Estimates, from a fitted model

For each compound: ML-estimated v_T [km/s]; ML-estimated Debye characteristic temperature [K]; ML-estimated hardness [GPa]; ML-estimated atomic volume [Å³]
F$_2$, 1.38 160 0.52 15.15
Er$_{1.12}$Ir$_{0.931}$Pt$_{0.049}$Sb$_{0.9}$ (space group F$\bar{4}$3m, No. 216), 2.03 230 5.6 21.5
Fe$_{0.78}$Mn$_{2.22}$Sn$_{0.75}$Sb$_{0.25}$, 2.60 320 4.62 15.11
TiSbRh, 2.68 330 6.4 18.61
SrMoH$_4$O$_6$, 2.32 330 2.25 11.58
Yb$_2$Al$_3$ (space group I$\bar{4}$3d, No. 220), 2.72 310 3.38 21.8
Cu$_2$Ga$_{0.15}$Ge$_{0.85}$Se$_3$, 2.04 240 2.57 21.7
Ce$_3$CuInS$_7$, 2.41 270 4.12 22.9